# ML estimates

amorphous HfSiO4 with a Pt3Ca metal gate by ML-DFT (r2SCAN) (remark: a learned potential made the glass; this method failed a lab check) → metal gate effective work function 4.08 eV
amorphous HfO2 with an In3Sn metal gate, with 2 O/nm² at the interface by ML-DFT (r2SCAN) (remark: a learned potential made the glass; this method failed a lab check) → metal gate effective work function 4.48 eV
amorphous Al2O3 with a NbNi metal gate, with 2 O/nm² at the interface by ML-DFT (r2SCAN) (remark: a learned potential made the glass; this method failed a lab check) → metal gate effective work function 4.17 eV
amorphous ZrO2 with an AgW metal gate, with 7 O/nm² at the interface by ML-DFT (r2SCAN) (remark: a learned potential made the glass; this method failed a lab check) → metal gate effective work function 4.81 eV
amorphous ZrO2 with a largely disordered Al3Zr metal gate, with 7 O/nm² at the interface by ML-DFT (r2SCAN) (remark: a learned potential made the glass; this method failed a lab check) → metal gate effective work function 3.52 eV
AuNi on amorphous HfO2 with 4.5 O/nm² between them by ML-DFT (r2SCAN) (remark: a learned potential made the glass; this method failed a lab check) → metal gate effective work function 5.60 eV
amorphous HfO2 with a Mo3Ta metal gate by ML-DFT (r2SCAN) (remark: a learned potential made the glass; this method failed a lab check) → metal gate effective work function 3.82 eV
amorphous HfSiO4 with a Ca3Co metal gate by ML-DFT (r2SCAN) (remark: a learned potential made the glass; this method failed a lab check) → metal gate effective work function 3.66 eV
amorphous ZrO2 with a crystalline V3Ta metal gate by ML-DFT (r2SCAN) (remark: a learned potential made the glass; this method failed a lab check) → metal gate effective work function 3.65 eV
Mo3Ca on amorphous SiO2 by ML-DFT (r2SCAN) (remark: a learned potential made the glass; this method failed a lab check) → metal gate effective work function 3.08 eV
amorphous HfO2 with a crystalline PtRu metal gate, with 4.5 O/nm² at the interface by ML-DFT (r2SCAN) (remark: a learned potential made the glass; this method failed a lab check) → metal gate effective work function 5.63 eV
amorphous Al2O3 with a crystalline Mo3TaC4 metal gate by ML-DFT (r2SCAN) (remark: a learned potential made the glass; this method failed a lab check) → metal gate effective work function 4.13 eV
amorphous ZrO2 with a LaZr metal gate by ML-DFT (r2SCAN) (remark: a learned potential made the glass; this method failed a lab check) → metal gate effective work function 3.59 eV
amorphous SiO2 with a Ti3Ag metal gate by ML-DFT (r2SCAN) (remark: a learned potential made the glass; this method failed a lab check) → metal gate effective work function 3.83 eV
amorphous Al2O3 with a Sb3Pd metal gate by ML-DFT (r2SCAN) (remark: a learned potential made the glass; this method failed a lab check) → metal gate effective work function 4.69 eV
Ti3W on amorphous ZrO2 with 2 O/nm² between them by ML-DFT (r2SCAN) (remark: a learned potential made the glass; this method failed a lab check) → metal gate effective work function 3.69 eV